Read every value below as a machine-learned estimate of what the stated method would give, not as a calculation or measurement. Some random noise has been added.

For reference, the surrogate HSE E_bind for neutral pair from neutral constituents (isolated defects minus complex) for a substitutional P impurity at the F site next to the Al interstitial in cubic calcium fluoride is 5.24 eV.
For a nearest-neighbor Al_i–N_O pair in bixbyite In2O3 (Ia-3, No. 206), the surrogate HSE complex binding energy for neutral defects (> 0 is attractive) is about 3.6 eV.
In the surrogate HSE description of Cr at an interstitial site neighboring vanadium at an interstitial site in bixbyite In2O3 (#206), the binding energy (energy cost of separating the pair) for neutral pair from neutral constituents is 2.0 eV.
For Co on In's site next to interstitial Nb in bixbyite In2O3 (Ia-3), we find the surrogate HSE complex binding energy for neutral pair from neutral constituents (isolated defects minus complex) to be about 3.0 eV.
Turning to interstitial Zr paired with Pd incorporated on the Cu sublattice in cuprite (cuprous oxide), the surrogate HSE binding energy E_b (positive means attraction) for neutral pair from neutral constituents amounts to 1.2 eV.
Question: For interstitial Hf next to interstitial Zr in zinc-blende ZnSe (F-43m), what is the complex binding energy (isolated defects minus complex) for neutral defects in surrogate HSE? Answer: about 1.27 eV.
Entry for P_In-O_i in indium gallium zinc oxide (InGaZnO4) (P2/m, alloy with ordered site occupancy): surrogate HSE Eb for neutral defects (energy cost of separating the pair) = 3.3 eV.
This section concerns the Ni$_{Zn}$-Na$_{Zn}$ associate in zinc-blende ZnS, whose binding energy (positive if they attract) (between neutral defects) in surrogate HSE is about 2.9 eV.
The association energy (neutral pair from neutral constituents, positive if bound) that surrogate HSE assigns to a vacancy of Se next to O on Se's site in zinc-blende ZnSe (F-43m) is about 0.4 eV.
In this work, the pair binding energy (neutral pair from neutral constituents, positive if bound) for As on Si's site next to Y on Si's site in α-quartz SiO2 (P3221) at the surrogate HSE level is 6.29 eV.
Note on La_C–Bi_C in carbon (Fd-3m): binding energy (positive if they attract) (between neutral defects) with surrogate HSE is 1.8 eV.
Surrogate HSE predicts the binding energy of the complex for neutral defects (positive = bound) for the Pt_Ga–Zrᵢ complex in gallium antimonide (GaSb) to be 1.8 eV.
With exchange and correlation described by surrogate HSE, the binding energy of the complex (neutral pair from neutral constituents, positive if bound) for $\mathrm{S_{Te}}$–$\mathrm{B_{i}}$ in cadmium(II) telluride is about 1.4 eV.
Within the surrogate HSE approximation, the binding energy of the complex (positive means attraction) for neutral pair from neutral constituents for Br on the O site complexed with Ni on the La site in hexagonal La2O3 (P-3m1) takes the value 1.66 eV.
